# Learned estimates of DFT results for materials that may not exist (not first-principles results)

In₄Ga₉Si₂Sb₁₂P (P1̄, #2) by ML-r2SCAN+rVV10 -> hole mass 0.319 m_e
AgGaTeS (Cc, #9) by ML-r²SCAN -> hole mass 0.56 m_e
Rb₂YInCl₆ (P1̄, #2) by ML-r2SCAN+rVV10 -> hole mass 1.42 m_e
Ca₂CuF₆ (P4₂/mnm, #136) by ML-r²SCAN -> hole mass 27.5 m_e